{"compound": "WC-ended W2C(110) (ζ-Fe2N structure)/CoAl(110) interface", "method": "ML-r2SCAN+rVV10", "remark": "this method failed a lab check", "work of separation [J/m2]": 3.96}
{"compound": "NbScTe4", "space_group": "P1, triclinic", "method": "ML-r2SCAN+D4", "G-modulus [GPa]": 17.3}
{"compound": "BaGa4Sn2", "space_group": "Fmmm", "method": "ML-DFT-r2SCAN", "G-modulus [GPa]": 16.1}
{"compound": "TiTa4C4", "space_group": "P-3m1", "method": "ML-DFT-r2SCAN", "predicted E_gap [eV]": 0.00}
{"compound": "InMnY3S7", "space_group": "P6_3, hexagonal", "method": "ML-DFT-r2SCAN", "remark": "without LO-TO splitting", "top zone-centre optical mode [cm⁻¹]": 371}
{"compound": "neltnerite (Mn6CaSiO12)", "method": "ML-r2SCAN+U", "formation energy per atom [eV/atom]": -2.36}
{"compound": "V-ended VB2(0001) (aluminium diboride structure)/La(111) interface", "method": "ML-r2SCAN+rVV10", "remark": "this method failed a lab check", "work of separation [J/m2]": 3.13}
{"compound": "Ca2GeB2O7", "space_group": "P-421m", "method": "ML-r2SCAN and HSE06", "high-frequency dielectric constant": 3.03}
{"compound": "NiBaO3", "space_group": "P4/mbm, tetragonal", "method": "ML-DFT-r2SCAN", "formation energy per atom [eV/atom]": -1.78}
{"compound": "Mg-ended KMgF3(001) (cubic perovskite structure)/Ta(110) interface", "method": "ML-r2SCAN+rVV10 with HSE06 band edges", "barrier height ΦBn [eV]": 3.54}
{"compound": "cubic ZnS(110) with an Ar(100) overlayer", "method": "ML-r2SCAN+rVV10 with HSE06 band edges", "VBM of Ar relative to ZnS [eV]": -4.41}
{"compound": "monolayer GaS on Sn(100)", "method": "ML-r2SCAN+rVV10", "work of separation without relaxation [J/m2]": 0.30}